ML estimates for materials that may not exist (not simulated directly).

Task: estimate the ML-r2SCAN meta-GGA result for NiAuGa (Cmcm).
Answer: plasma frequency 5.75 eV

Task: estimate the ML-HSE06 with spin–orbit coupling result for In0.625Ga0.375As/In0.5625Al0.4375As0.625P0.375 on In0.625Al0.375As(001) (remark: this method failed a lab check).
Answer: electron barrier from the first layer into the second 0.67 eV

Task: estimate the ML-r2SCAN+rVV10 result for Nb2B3(010) with a Pt(100) overlayer (remark: this method failed a lab check).
Answer: work of separation 5.58 J/m²

Task: estimate the ML-r2SCAN+rVV10 result for Ba1 Ge1 In1 N1 Sr1 (P2_1/m) (T = 300 K).
Answer: isotopically pure lattice thermal conductivity 2.46 W/(m K)

Q: What does ML-r2SCAN meta-GGA give for glassy (SiO2)0.901(La2O3)0.082(Y2O3)0.016 (remark: a learned potential made the glass)?
A: The formation energy is -3.06 eV/atom.

Task: estimate the ML model of a dielectric-dependent hybrid with spin–orbit coupling result for a SrHfO3/LaGa0.5In0.5O3 heterostructure, coherently strained to (001)-oriented SrHf0.5Ge0.5O3 (remark: this method failed a lab check).
Answer: hole barrier from the first layer into the second -0.42 eV

Task: estimate the ML-RPBE result for the (221) surface of Y2CaRh4Al (Cmmm).
Answer: adsorption energy of N by RPBE -0.64 eV

Task: estimate the ML-HSE06 hybrid DFT result for the (001) surface of zinc molybdenum oxide ZnMoO4 (P2_1/c) (from the bulk band edges).
Answer: ionization energy 9.11 eV

Q: What does ML-r2SCAN meta-GGA give for a neutral Vac_{C} center in ordered TiDyGa0.5Al0.5C (P-6m2) (in the carbon-rich limit)?
A: The formation energy is 2.65 eV.

Task: estimate the ML-HSE06 hybrid DFT result for interstitial Ba in Ba5Si2N6 (C2/c) (remark: further charges may be stable).
Answer: transition level above valence band (+1/0) 2.13 eV

Task: estimate the ML-HSE06 with spin–orbit coupling result for a GaAs0.125P0.8125Sb0.0625/GaAs heterostructure, coherently strained to (001)-oriented GaP0.625Sb0.375 (remark: this method failed a lab check).
Answer: hole barrier from the first layer into the second -0.09 eV

Task: estimate the ML-r2SCAN+rVV10 result for TaRuSb(110) with an Ag2SiO3(010) overlayer (remark: this method failed a lab check).
Answer: work of separation 2.56 J/m²

Task: estimate the ML-r2SCAN+rVV10 result for A-type Sc2O3(0001) with a WSe2(0001) overlayer, lattice match 2 (remark: this method failed a lab check).
Answer: work of separation 0.35 J/m²

Task: estimate the ML-r2SCAN meta-GGA result for the vanadium carbide V8C5 (R-3m) (remark: without LO-TO splitting).
Answer: highest zone-center phonon frequency 763 cm-1

Q: What does ML-r2SCAN meta-GGA give for the interface between Ti5Ge3 and Si(100), with segregated Ge?
A: The interface energy is 0.73 J/m².

Task: estimate the ML-r2SCAN meta-GGA result for La2 N12 P6 Te2 Ti1 (I4/mmm).
Answer: mean electron effective mass 3.9 m_e

Q: What does ML-DFT (PBEsol) give for the lanthanum hafnium nitride La3Hf4N3 (P-1)?
A: The shear modulus is 51 GPa.

Q: What does ML-HSE06 with spin–orbit coupling give for a Ge0.9375Sn0.0625/Si0.34375Ge0.65625 heterostructure, coherently strained to (001)-oriented Si0.0625Ge0.9375 (remark: this method failed a lab check)?
A: The electron barrier from the first layer into the second is -0.12 eV.

Q: What does ML-HSE06 hybrid DFT give for a H20C16S2N4O3(10-11) slab (R-3m) (from the bulk band edges)?
A: The ionization energy is 6.00 eV.

Q: What does ML-r2SCAN meta-GGA give for Ac1 Fr1 O8 Se2 (P-3)?
A: The hole mass is 7.7 m_e.

Q: What does ML-HSE06 with spin–orbit coupling give for a Si0.65625Ge0.3125Sn0.03125/Ge heterostructure, coherently strained to (001)-oriented Ge (remark: this method failed a lab check)?
A: The hole barrier from the first layer into the second is -0.35 eV.

Task: estimate the ML-r2SCAN with HSE06 band edges result for a Gd_{Sn} center in beryllium tin arsenide BeSnAs2 (I-42d) (in the growth environment that most promotes this defect) (remark: further charges may be stable).
Answer: formation energy with Fermi level in mid gap 1.79 eV

Q: What does ML-r2SCAN+rVV10 with HSE06 band edges give for the Pt(111)/CuScS2(11-20) contact (remark: this method failed a lab check)?
A: The electron barrier is 0.92 eV.

Q: What does an ML model of a dielectric-dependent hybrid with spin–orbit coupling give for a KTaO3/Sr0.5Pb0.5Hf0.75Sn0.25O3 heterostructure, coherently strained to (001)-oriented NdScO3 (remark: this method failed a lab check)?
A: The electron barrier from the first layer into the second is 1.31 eV.